Estimated by a model fitted to DFT

According to ML-predicted r²SCAN+rVV10, Ag(001) on MoSi-ended Mo3Si(001) (A15 structure) (remark: this method has passed no lab check, and failed one on pairs that react) has a separation work of 2.3 J m⁻².
At the ML-predicted r²SCAN+rVV10 level, the ZrSi(111)/Rh(001) interface (remark: this method has passed no lab check, and failed one on pairs that react) shows a separation work of 4.9 J m⁻².
According to ML-predicted r²SCAN+rVV10, the YPO4(100)/CuPd(110) interface (remark: this method failed a lab check: a work of adhesion's change between two substrates) has a separation work of 0.9 J m⁻².
According to ML-predicted r²SCAN+rVV10, a film of Cu(111) [Fm-3m] on SrCO3(100) [Pnma] (remark: this method failed a lab check: work of separation) has an ideal work of separation (W_sep) of 0.7 J m⁻².